Throughout this document, values are a machine-learned model's estimates of what the named functional would produce, not calculations or measurements. Some random noise has been added.

The incremental interstitial binding energy that ML-predicted DFT-HSE06 assigns to the complex formed when chlorine at an interstitial site joins the Mg4V complex in diamond-cubic Ge (remark: all defects neutral) is 5.5 eV.
Turning to a pair made of substitutional gallium and lithium at an interstitial site in germanium (Ge), the ML-predicted DFT-HSE06 complex binding energy (isolated defects minus complex) for neutral defects amounts to 1.5 eV.
Applied to a dopant-vacancy complex of composition BeSb2V in Si (silicon), ML-predicted DFT-HSE06 gives the total binding energy (fully separated minus clustered, neutral charge states throughout) as 5.0 eV.
For a vacant site bordered by three Al in substitutional positions in diamond-cubic Ge (Fd-3m, No. 227) with an extra palladium atom between lattice sites attached, the trapping energy (energy released when the neutral cluster binds one more neutral interstitial) expected from ML-predicted DFT-HSE06 is about 3.3 eV.
Applied to substitutional Hf paired with substitutional La in Ge, ML-predicted DFT-HSE06 gives the complex binding energy (neutral defects, positive if bound) as 2.5 eV.
The short answer is that the ML-predicted DFT-HSE06 Eb (energy released on pairing) for neutral defects for Si on Ge's site next to interstitial Al in diamond-cubic Ge (Fd-3m) is about 0.2 eV.
In the case of Ni on Ge's site next to interstitial Cr in diamond-cubic Ge (Fd-3m), the association energy (energy cost of separating the pair) for neutral pair from neutral constituents from ML-predicted DFT-HSE06 is 1.6 eV.
We consider the complex formed by a Sc interstitial defect and a N interstitial defect in zincblende Si0.5Ge0.5 (ordered arrangement of the alloy atoms), for which the ML-predicted DFT-HSE06 binding energy for neutral pair from neutral constituents (positive = bound) is 2.55 eV.
The ML-predicted DFT-HSE06 data give the pairing energy for neutral defects (positive if bound) for chromium on the germanium site next to tin on the silicon site in zinc blende SiGe (F-43m, ordered alloy) as 0.4 eV.
ML-predicted DFT-HSE06 puts the pairing energy (neutral defects, positive if bound) for the (Nb_{i} + Li_{i}) complex in zincblende SiGe (an ordered alloy) at 0.3 eV.
When diamond cubic Si (Fd-3m) containing a single tantalum interstitial attached to a single Ga3V defect is treated with ML-predicted DFT-HSE06, the interstitial binding energy (relative to the existing neutral cluster and a distant neutral interstitial, positive if bound) is 2.0 eV.
Next is a defect pair of a substitutional Pt impurity at the Ge site and a substitutional Ba impurity at the Ge site in zinc-blende GeSi (alloy with ordered site occupancy), where ML-predicted DFT-HSE06 puts the association energy (neutral pair from neutral constituents, energy cost of separating the pair) at 0.99 eV.
If ML-predicted DFT-HSE06 is used for the complex formed when one niobium atom in an interstitial position joins a vacancy decorated with three Mg on adjacent substitutional sites in α-germanium, the resulting trap binding energy (last interstitial only, all species neutral, positive if trapped) is 2.2 eV.
With the ML-predicted DFT-HSE06 functional, the incremental interstitial binding energy for an interstitial titanium atom attached to a cluster of one C substituted next to a vacancy in Si (remark: all defects neutral) works out to 4.3 eV.
The binding energy for neutral defects (energy released on pairing) for a complex of platinum replacing germanium and ruthenium in an interstitial position in zinc-blende SiGe (#216, ordered alloy), according to ML-predicted DFT-HSE06, is 1.6 eV.
We consider Sr on Ge's site next to Y on Ge's site in zinc-blende SiGe (F-43m, an ordered alloy), for which the ML-predicted DFT-HSE06 binding energy (neutral defects, positive means attraction) is 1.34 eV.
In ML-predicted DFT-HSE06, the E_bind for neutral defects (energy cost of separating the pair) associated with a Cd_{Ge}-Feᵢ pair in zinc-blende SiGe (ordered alloy) is about 1.6 eV.
The ML-predicted DFT-HSE06 functional places the interstitial-to-cluster binding energy for one iron atom in an interstitial position held at the dopant-decorated vacancy AsV in diamond cubic silicon (No. 227) (remark: all defects neutral) at 3.37 eV.
